# Machine-learning estimates for possibly hypothetical materials (not first-principles results)

ML-r2SCAN meta-GGA predicts that Co2 Mg1 Y2 [C2/c, monoclinic] has a bulk modulus of 61 GPa.
ML-r2SCAN meta-GGA gives Cs1 Dy1 Se3 Sr1 [P2₁/c, monoclinic] a bulk modulus of 33.7 GPa.
ML-r2SCAN+rVV10 gives Al8 Ge1 Se8 Sn1 [I4̄, tetragonal] a bulk modulus of 42.1 GPa.
ML-r2SCAN+rVV10 predicts that Cu1 Sb1 Se3 [Pnma, orthorhombic] has a bulk modulus of 33.8 GPa.
ML-r2SCAN meta-GGA gives Cr3 Si1 Zr2 [Fm3̄m, cubic] a bulk modulus of 101 GPa.
ML-r2SCAN+rVV10 predicts that Bi1 Sb1 Te1 [P3m1, trigonal] has a bulk modulus of 34.2 GPa.
ML-r2SCAN meta-GGA predicts that Mn2 S9 Sb2 Sc2 V2 [R3, rhombohedral] has a bulk modulus of 66 GPa.
ML-r2SCAN meta-GGA gives Cu1 Pd7 Sb2 [I4/mmm, tetragonal] a bulk modulus of 147 GPa.
ML-r2SCAN meta-GGA predicts that Ni22 Si25 Ti33 [I422, tetragonal] has a bulk modulus of 176 GPa.
ML-r2SCAN meta-GGA gives Mg1 Ni2 [I4₁md, tetragonal] a bulk modulus of 132 GPa.
ML-r2SCAN meta-GGA gives Ti1 Zn2 [P6₃/mmc, hexagonal] a bulk modulus of 119 GPa.
ML-r2SCAN+rVV10 predicts that IrSiS [Pca21] has a bulk modulus of 183 GPa.